ML-hybrid DFT (HSE06) predicts that monoclinic PbRb$_2$P$_2$O$_7$ in No. 15 has a predicted energy gap of 5.68 eV.